Surrogate-model predictions

surrogate r2SCAN predicts that P_Nb + V_Nb complex in Nb (space group Im-3m) (bcc) has a migration enthalpy of 1.1 eV.

ML-estimated r2SCAN predicts that K_C–V_C pair in charge state +1 in SiC (space group P63mc) (4H) has a kinetic barrier to long-range diffusion of 4.71 eV.

surrogate HSE06 gives nickel migration by the interstitial mechanism in Si (space group Fd-3m) (diamond-cubic, charge +1) an activation energy for migration of 0.22 eV.

ML-predicted r2SCAN predicts that Zr_Zn–V_Zn pair in the -2 charge state in ZnS (zinc-blende) has a migration enthalpy of 1.59 eV.

ML-estimated r2SCAN predicts that Te on O moving with a neighbouring V_O carrying total charge -2 in monoclinic ZrO2 has a migration energy of 3.39 eV.

surrogate r2SCAN predicts that Cd migration by the interstitial mechanism in HfO2 (space group Pca21) (polar orthorhombic, charge +2) has a migration energy of 1.53 eV.

estimated r2SCAN predicts that S migration by the interstitial mechanism in CdTe (space group F-43m) (zinc-blende, charge 0) has a diffusion barrier of 0.57 eV.

surrogate r2SCAN predicts that Be substituting B and migrating via a B vacancy [-4] in cubic BN has a migration barrier of 2.91 eV.

ML-r2SCAN predicts that Sb(i) [+1] in BAs (space group F-43m) (zinc-blende) has a rate-limiting migration barrier of 1.89 eV.

surrogate r2SCAN predicts that interstitial Br in the +3 charge state in rutile TiO2 has a migration energy of 1.24 eV.

surrogate HSE06 gives B migration by the interstitial mechanism in GeO2 (space group P42/mnm) (rutile, charge +3) a migration barrier of 0.99 eV.

ML-r2SCAN gives the 0 state of interstitial Cr atoms in MgO (rock-salt) a hopping barrier for long-range diffusion of 0.42 eV.

ML-r2SCAN predicts that Pt in interstitial configuration [+1] in SiO2 (space group P3221) (α-quartz) has a long-range migration barrier of 0.61 eV.

ML-predicted r2SCAN gives the Co interstitial carrying total charge 0 in orthorhombic YF3 a hopping barrier for long-range diffusion of 0.8 eV.

ML-estimated r2SCAN predicts that Sb atom at an interstitial site in charge state +1 in germanium has a migration enthalpy of 0.96 eV.

ML-HSE06 predicts that Be migration by the interstitial mechanism in AlN (space group P63mc) (wurtzite, charge 0) has a long-range migration barrier of 1.42 eV.

surrogate r2SCAN predicts that substitutional Pd on the Ti sublattice diffusing with a Ti vacancy in TiC (space group Fm-3m) (rock-salt) has an activation energy for migration of 4.77 eV.

ML-estimated r2SCAN predicts that Ga-site B with an adjacent Ga vacancy in the -2 charge state in GaSb (space group F-43m) (zinc-blende) has a migration barrier of 2.09 eV.

ML-estimated HSE06 predicts that mobile interstitial Ta carrying total charge +3 in GaAs (space group F-43m) (zinc-blende) has an energy barrier for diffusion (excluding formation) of 1.74 eV.

estimated HSE06 predicts that interstitial Ti, q = +4 in Si3N4 (β-phase) has an energy barrier for diffusion (excluding formation) of 0.64 eV.

ML-r2SCAN predicts that substitutional Ag on the Si sublattice diffusing with a Si vacancy in NiSi (space group Pnma) (orthorhombic) has a hopping barrier for long-range diffusion of 1.94 eV.

estimated r2SCAN gives Se on the P site paired with a P vacancy with charge -2 in InP (zinc-blende) a diffusion barrier of 2.47 eV.

ML-estimated r2SCAN predicts that vacancy-mediated Ta diffusion in CaF2 (space group Fm-3m) (fluorite-type, on Ca's site, paired with a vacancy of Ca, charge +1) has a hopping barrier for long-range diffusion of 3.04 eV.

ML-estimated r2SCAN gives mobile interstitial Br in charge state -1 in ZnSe (space group F-43m) (zinc-blende) a migration energy of 0.82 eV.

ML-estimated HSE06 gives the +2 state of Ca in interstitial configuration in crystalline InGaZnO4, with Ga and Zn ordered in rows a migration energy of 1.1 eV.

ML-estimated HSE06 gives Nb_i with charge +2 in Al2O3 (corundum) a migration barrier of 3.05 eV.

ML-predicted r2SCAN gives S in interstitial configuration carrying total charge +2 in GaN (wurtzite) an energy barrier for diffusion (excluding formation) of 1.31 eV.

ML-estimated HSE06 gives H migration by the interstitial mechanism in ZnTe (space group F-43m) (zinc-blende, charge +1) a rate-limiting migration barrier of 0.53 eV.

ML-r2SCAN predicts that Pd migration by the interstitial mechanism in LaAlO3 (space group R-3c) (rhombohedral, charge +3) has a migration barrier of 2.33 eV.

surrogate HSE06 predicts that W migration by the interstitial mechanism in Y3Al5O12 (space group Ia-3d) (garnet, charge +3) has a migration barrier of 1.54 eV.

estimated r2SCAN predicts that the Ba_Si–V_Si complex in fluorite-type NiSi2 has a kinetic barrier to long-range diffusion of 2.11 eV.

ML-predicted HSE06 gives diffusing Cd interstitials carrying total charge +2 in tetragonal SrTiO3 a migration enthalpy of 1.09 eV.